Machine-learning estimates for known or invented materials (not calculations).

compound & symmetry & method & resistivity at 300 K [μΩ cm] \\
\hline
Sr₅Al₆ & P6̄m2, no. 187 & ML-DFT-r2SCAN & 78 \\
Ho₂NiIn₆ & Cmmm, no. 65 & ML-DFT-r2SCAN & 18 \\
ZrMnBi₃N₃ & Pn3̄m, no. 224 & ML-DFT-r2SCAN & 42 \\
LaNiSi2 & Cmcm & ML-DFT-r2SCAN & 23 \\